Estimated by a model fitted to DFT

[surrogate HSE] C (Fd-3m), vanadium substitutional complexed with a nitrogen substitutional: pair binding energy (isolated defects minus complex) for neutral pair from neutral constituents = 3.2 eV
[surrogate HSE] wurtzite GaN (P63mc), In on Ga's site next to Ti on Ga's site: pair binding energy (isolated defects minus complex) for Fermi level in the middle of the gap = 0.07 eV
[estimated HSE] beta-Ga2O3, Cr_i–Ti_Ga center: pair binding energy (isolated defects minus complex) for Fermi level in the middle of the gap = -0.75 eV
[estimated HSE] β-Si3N4 (P63/m), Na_i–Ag_Si center: pair binding energy (isolated defects minus complex) for Ag_Si[0] + Na_i[1+] -> (Ag_Si–Na_i)[1+] = 0.56 eV
[estimated HSE] 3C-SiC (F-43m), Fe on C's site next to Se on Si's site (remark: shallow levels aren't counted): charge-state transition level (1+/0) referenced to the VBM = 2.1 eV
[ML-predicted HSE] HfO2 (P21/c), Ni_i migration, monoclinic, 1+ charge state: migration barrier = 2.62 eV
[estimated HSE] LaAlO3 (R-3c), Au_i migration, rhombohedral, 1- charge state: migration barrier = 1.14 eV
[surrogate HSE] c-Si, vanadium at an interstitial site complexed with a fluorine substitutional: pair binding energy (isolated defects minus complex) for F_Si[1−] + vanadium_i[0] -> (F_Si–vanadium_i)[1−] = 2.36 eV
[estimated HSE] cubic Sc2O3 (Ia-3), interstitial Cu next to interstitial H: pair binding energy (isolated defects minus complex) for neutral pair from neutral constituents = 3.73 eV
[ML-estimated r²SCAN] SnO2 (P42/mnm), N_i migration, rutile, 5+ charge state: migration barrier = 0.97 eV
[ML-predicted HSE] m-ZrO2, Fe_i–Ti_Zr center (remark: shallow levels aren't counted): charge-state transition level (4+/3+) under the CBM = 4.98 eV
[estimated HSE] molybdenite (MoS2) (P63/mmc), Cl_i–La_Mo center (remark: shallow levels aren't counted): charge-state transition level (1+/0) referenced to the VBM = 0.03 eV
[ML-predicted HSE] alpha-quartz SiO2 (P3221), As on Si's site next to interstitial K: pair binding energy (isolated defects minus complex) for As_Si[1−] + K_i[1+] -> (As_Si–K_i)[0] = 1.72 eV
[ML-estimated HSE] corundum (Al2O3), C_i–Hf_Al center: pair binding energy (isolated defects minus complex) for Hf_Al[1−] + C_i[2−] -> (Hf_Al–C_i)[3−] = 1.63 eV
[ML-HSE] 2H-WS2, In_W–C_S center: pair binding energy (isolated defects minus complex) for Fermi level in the middle of the gap = 0.05 eV
[ML-predicted HSE] cubic GaP, Lu_Ga–Cl_P center: pair binding energy (isolated defects minus complex) for Cl_P[1+] + Lu_Ga[0] -> (Cl_P–Lu_Ga)[1+] = 0.4 eV
[surrogate HSE] diamond-cubic Ge (Fd-3m), B on Ge's site next to interstitial F (remark: shallow levels aren't counted): charge-state transition level (0/2−) referenced to the VBM = 0.58 eV
[ML-predicted HSE] wurtzite AlN, P_N–Hf_Al center (remark: shallow levels aren't counted): charge-state transition level (1+/0) referenced to the VBM = 4.6 eV
[surrogate HSE] wurtzite BeO, Mg_Be–Li_Be center: pair binding energy (isolated defects minus complex) for neutral pair from neutral constituents = 0.35 eV
[estimated HSE] C-type Y2O3, Li_Y–Ge_Y center (remark: shallow levels aren't counted): charge-state transition level (1+/0) referenced to the VBM = 1.24 eV
[ML-predicted HSE] ZB InP, F_P–C_P center: pair binding energy (isolated defects minus complex) for C_P[1−] + F_P[1+] -> (C_P–F_P)[0] = 0.43 eV
[ML-predicted HSE] ordered Hf0.5Zr0.5O2 (Pc), Te_O–Lu_Hf center, an ordered alloy: pair binding energy (isolated defects minus complex) for Fermi level in the middle of the gap = 0.2 eV
[ML-estimated r²SCAN] Cu2O (Pn-3m), Zr_i migration, cuprite, 4+ charge state: migration barrier = 1.22 eV
[ML-HSE] B1 MgO, Y_Mg–Na_Mg center: pair binding energy (isolated defects minus complex) for Na_Mg[1−] + Y_Mg[1+] -> (Na_Mg–Y_Mg)[0] = 0.43 eV
[surrogate r²SCAN] GaAs (F-43m), I_i migration, zinc-blende, 1- charge state: migration barrier = 1.07 eV
[ML-HSE] bixbyite In2O3 (Ia-3), F_i–S_O center (remark: shallow levels aren't counted): charge-state transition level (3+/1+) referenced to the VBM = 1.04 eV
[estimated HSE] zinc-blende Si0.5Ge0.5, Fe_i–Sn_Ge center, an ordered alloy: pair binding energy (isolated defects minus complex) for Sn_Ge[0] + Fe_i[0] -> (Sn_Ge–Fe_i)[0] = 0.07 eV
[ML-estimated HSE] zinc-blende GaSb (F-43m), Ta_Ga–Ba_Ga center (remark: shallow levels aren't counted): charge-state transition level (0/1−) referenced to the VBM = 0.04 eV
[estimated r²SCAN] YOF (R-3m), C migration by the interstitial mechanism, rhombohedral, charge +2: migration barrier = 1.35 eV
[ML-estimated HSE] ZnTe (F-43m), P_Te–In_Zn center: pair binding energy (isolated defects minus complex) for In_Zn[1+] + P_Te[1−] -> (In_Zn–P_Te)[0] = 0.59 eV
[estimated HSE] zinc-blende ZnS (F-43m), Ga on Zn's site next to Sc on Zn's site (remark: shallow levels aren't counted): charge-state transition level (2+/0) referenced to the VBM = 2.61 eV
[ML-HSE] hafnon (HfSiO4), Mo_Si–Mg_Hf center (remark: shallow levels aren't counted): charge-state transition level (1−/2−) referenced to the VBM = 4.49 eV